Properties predicted by machine learning (not first-principles results)

crystal	method	remark	formation energy per atom [eV atom⁻¹]
amorphous Si0.72B0.24Ta0.04O1.9	ML-r2SCAN+rVV10	a learned potential made the glass	-2.89
amorphous Sb8Ge77Sn15	ML-r2SCAN+rVV10	a learned potential made the glass	0.18
Fe0.6Zr0.18Ga0.08B0.14 glass	ML-DFT (r2SCAN)	a learned potential made the glass	-0.04
amorphous Si-C (15 at.% C, balance Si, density 2.229 g/cm³)	ML-r2SCAN+rVV10	a learned potential made the glass	0.32
amorphous lanthanum barium hafnium oxynitride (Ba/(La+Ba+Hf) = 0.3, Hf/(La+Ba+Hf) = 0.09, N/(N+O) = 0.13)	ML-r2SCAN+rVV10	a learned potential made the glass	-3.15
amorphous Hf0.72Si0.15Pb0.09Al0.04O1.89	ML-r2SCAN+rVV10	a learned potential made the glass	-3.43
amorphous Sb0.2P0.37Te0.43	ML-r2SCAN+rVV10	a learned potential made the glass	0.09
amorphous Mg0.83Al0.17O1.08	ML-r2SCAN+rVV10	a learned potential made the glass	-2.92
Ni0.87P0.13 glass	ML-DFT (r2SCAN)	a learned potential made the glass	-0.10
amorphous Sb39Se43Sn18	ML-r2SCAN+rVV10	a learned potential made the glass	-0.16
amorphous N72Mg23B5	ML-DFT (r2SCAN)	a learned potential made the glass	-0.81
amorphous Si38Hf34La15Al13 oxide	ML-r2SCAN+rVV10	a learned potential made the glass	-3.38
amorphous zirconium aluminum hafnium lanthanum oxynitride (Al/(Zr+Al+Hf+La) = 0.2, Hf/(Zr+Al+Hf+La) = 0.11, La/(Zr+Al+Hf+La) = 0.05, N/(N+O) = 0.38)	ML-r2SCAN+rVV10	a learned potential made the glass	-2.80
amorphous Si0.79Nb0.12W0.09O2.15	ML-r2SCAN+rVV10	a learned potential made the glass	-2.85
amorphous aluminum boron oxynitride (B/(Al+B) = 0.45, N/(N+O) = 0.2)	ML-r2SCAN+rVV10	a learned potential made the glass	-2.51
amorphous Si90N10 oxide	ML-r2SCAN+rVV10	a learned potential made the glass	-2.87
amorphous Cu39Ca50Si11	ML-DFT (r2SCAN)	a learned potential made the glass	-0.08
amorphous Hf61Sc25Ti14 oxide	ML-r2SCAN+rVV10	a learned potential made the glass	-3.70
Ta0.55Ti0.45 glass	ML-DFT (r2SCAN)	a learned potential made the glass	0.15
amorphous Co55Ni31Nb14	ML-DFT (r2SCAN)	a learned potential made the glass	0.06
amorphous W54B41N5	ML-DFT (r2SCAN)	a learned potential made the glass	0.03
amorphous Sb9Te78S13	ML-r2SCAN+rVV10	a learned potential made the glass	0.08
amorphous Ta28Si36Te36	ML-r2SCAN+rVV10	a learned potential made the glass	-0.13
Co0.68Ge0.1B0.22 glass	ML-DFT (r2SCAN)	a learned potential made the glass	0.02